Rough figures, taken from calculations and perturbed at random

compound, case, method, remark, transition level above valence band (+1/-1) [eV]
monoclinic HfO2, sulfur in place of one oxygen atom paired with interstitial copper, approximate HSE06, a level of S_O–Cu_i may be missing, 4.92